Estimates from a network trained on simulations.

Crystal  Space group  System  Method  Remark  Result
amorphous Sc2O3 on InAs  -  -  ML-r2SCAN with hybrid band edges  a learned potential made the glass; this method failed a lab check  electron barrier 3.3 eV
Ir(111) coating on LiTaO$_{3}$(10$\bar{1}$0)  -  -  ML-r2SCAN+rVV10  this method failed a lab check  work of separation 1.3 J/m²
(100)-oriented W$_{5}$ReSi$_{12}$ surface  No. 65  -  an ML model of the study of adsorption in HSE06 (starting from r2SCAN+rVV10's structures)  -  adsorption energy of H by HSE06 -0.8 eV
Gd$_{2}$Si$_{2}$O$_{7}$  No. 14  O interstitial  an ML model of the study of a defect (r2SCAN, against HSE06's band edges)  further charges may be stable  defect's formation energy in mid-gap, under the growth that favours it 1.1 eV
a-Sc$_{0.7}$Ti$_{0.3}$O$_{1.65}$ gate dielectric on Ge  -  -  ML-r2SCAN with hybrid band edges, after melting in r2SCAN  this method failed a lab check  electron barrier 2.0 eV
Hg in Pd at 500 K  -  -  ML-r2SCAN  -  free energy of segregation to grain boundaries -0.2 eV
GaAs$_{2}$RuO$_{8}$  No. 167  -  ML-r2SCAN  -  hole mass 9 m_e
HoWO$_{4}$F  No. 14  -  ML-r2SCAN  -  static permittivity 10
Y$_{12}$Ni$_{6}$Sn  No. 204  -  ML-r2SCAN  -  plasma frequency 1.6 eV
Ti$_{5}$Fe$_{2}$Ru$_{8}$Sb$_{2}$P$_{3}$  No. 12  -  ML-r2SCAN+rVV10, quasi-harmonic to first order  -  mean linear thermal expansion at 300 K by r2SCAN 7 10⁻⁶/K
amorphous Ge$_{56}$Te$_{31}$As$_{13}$  -  -  ML-r2SCAN with HSE06's shift  a learned potential made the glass; this method failed a lab check  predicted Tauc gap 0.3 eV
Sc$_{2}$CoNi$_{3}$  No. 71  -  ML-r2SCAN  -  predicted band gap 0.0 eV